Machine-learning estimates for materials that may not exist (not simulated directly):

Cs3KNa2As2 (P3m1) / ML-r2SCAN+rVV10 / stiffness coefficient c44 7.2 GPa
TiMnIr2 (P4/mmm) / ML-DFT (r2SCAN) / stiffness coefficient c12 175 GPa
TaCu3Te16MoPt3 (P6_3mc) / ML-r2SCAN+rVV10 / Debye temperature θD 197 K
Na2Tl2PtO6 (C2/m) / ML-r2SCAN+SOC / spin-splitting coefficient αVB 0.0000 eV Å